# Approximate values from a learned model for real and hypothetical materials (not first-principles results)

[ML-r²SCAN] ScMoMg (Imma): modulus of rigidity = 41.5 GPa